Approximate values from a learned model for real and hypothetical materials (not first-principles results).

ZnMg2O3 in Cmc2_1, #36, Se-on-O substitution; ML-r²SCAN with HSE06 band edges (remark: further charges may be stable); (+1/0) charge transition level below the CBM: 3.54 eV
Mg2V2O7 in P-1, Gd on Mg's site; ML-r²SCAN with HSE06 band edges (remark: further charges may be stable; 4f levels left out); (+1/0) charge transition level below the CBM: 1.27 eV
Bi2GaInAs4 in P-4m2, #115, Sn-on-In substitution; ML-r²SCAN+rVV10 with HSE06 band edges (remark: further charges may be stable); (+1/0) charge transition level below the CBM: 0.00 eV
Ga3InN4 in P3m1, #156, Si-on-Ga substitution; ML-HSE06 (remark: further charges may be stable); (+1/0) charge transition level below the CBM: 0.02 eV
BeAs2 in P4_32_12, #96, O-on-As substitution; ML-r²SCAN with HSE06 band edges (remark: further charges may be stable); (+1/0) charge transition level below the CBM: 1.29 eV
Cu2Si2AsP3 in C2, #5, vacant P site; ML-DD-RSH-CAM (remark: further charges may be stable); (+1/0) charge transition level below the CBM: 0.69 eV
NaHfF5 in Cmce, interstitial F; ML-r²SCAN with HSE06 band edges (remark: further charges may be stable); (+1/0) charge transition level below the CBM: 8.03 eV
Ga2MgBa2P4 in C2/m, #12, La-on-Ba substitution; ML-HSE06 (remark: further charges may be stable); (+1/0) charge transition level below the CBM: 0.02 eV
AuSbS3 in Pnma, #62, N-on-Au substitution; ML-HSE06 (remark: further charges may be stable); (+1/0) charge transition level below the CBM: 0.99 eV
BaF2 in Fm-3m, Te on F's site; ML-DD-RSH-CAM (remark: further charges may be stable); (+1/0) charge transition level below the CBM: 5.49 eV
germanium disulphide in I-42d, #122, F-on-S substitution; ML-HSE06 (remark: further charges may be stable); (+1/0) charge transition level below the CBM: 1.94 eV
Cd2As2O7 in P-1, N on O's site; ML-HSE06 (remark: further charges may be stable); (+1/0) charge transition level below the CBM: 2.43 eV